Machine-learning estimates, not calculations

formula; method; remark; work of separation [J/m²]
P63/mmc Hf(0001) on top of Pbam Y4C5(100); ML-r2SCAN+rVV10; -; 2.35
Pm-3n Nb3Sn(110) on Cmcm NiB(010); ML-r2SCAN+rVV10; -; 3.86
Pmmn RuB2(110) on Cmcm ZrSi(010); ML-r2SCAN+rVV10; -; 3.41
C2/m Pt3Si(110) on top of P-3m1 CaMg2Sb2(0001); ML-r2SCAN+rVV10; this method failed a lab check: work of separation; 1.84
P63/mmc Hf(10-10) on top of Fm-3m Yb(100); ML-r2SCAN+rVV10; -; 2.12
Pm-3n Mo3Si(100) on top of Pm-3m TmAu(110); ML-r2SCAN+rVV10; -; 3.05
F-43m ScAuSn(100) on top of P63/mmc WS2(0001); ML-r2SCAN+rVV10; -; 0.5
P6222 NbSi2(10-10) on top of Pm-3m YbPd(110); ML-r2SCAN+rVV10; -; 2.78
Cmcm YSi(111) on top of Pa-3 RuS2(100); ML-r2SCAN+rVV10; this method failed a lab check: work of separation; 1.8
Pm-3m ScAl3(100) on top of I4/mmm SnF4(001); ML-r2SCAN+rVV10; this method failed a lab check: work of separation; 2.96
Fm-3m Al(100) on top of F-43m AlP(100); ML-r2SCAN+rVV10; this method failed a lab check: work of separation; 1.39
P6/mmm TaB2(10-11) on top of R-3m La2GeI2(0001); ML-r2SCAN+rVV10; this method failed a lab check: work of separation; 0.34
P4/mmm MnPt(110) on top of P63/mmc ScTe(10-13); ML-r2SCAN+rVV10; -; 2.47
P42/mnm Ti2N(110) on top of Pm-3n Mo3Ge(111); ML-r2SCAN+rVV10; -; 4.72
TiAl(101) in contact with C54-type TiSi2(001); ML-r2SCAN+rVV10; this method has passed no lab check, and failed one on pairs that react; 3.77
R-3c InF3(01-12) on Fdd2 Sr3As4(010); ML-r2SCAN+rVV10; -; 1.49
Pm-3m PrCd(111) on top of P6/mmm YB2(10-11); ML-r2SCAN+rVV10; -; 2.11
Pnma Sr3SiO(100) on top of R-3c AlF3(11-20); ML-r2SCAN+rVV10; -; 0.8
P42/mnm IrO2(101) on top of P-31m Ta2N(11-2-1); ML-r2SCAN+rVV10; -; 4.87
P21 Te2O5(10-1) on top of R-3c FeBO3(0001); ML-r2SCAN+rVV10; -; 1.16
Fm-3m NiSi2(110) on Pm-3m MgAg(110); ML-r2SCAN+rVV10; -; 1.89
P63/mmc Hf(10-10) on top of Fm-3m ZrB12(100); ML-r2SCAN+rVV10; -; 5.39
Pm-3m Ba3SnO(100) on top of Fm-3m LaMg3(100); ML-r2SCAN+rVV10; -; 1.44
Pm-3m TmTl(110) on top of P-3m1 PtTe2(0001); ML-r2SCAN+rVV10; -; 1.41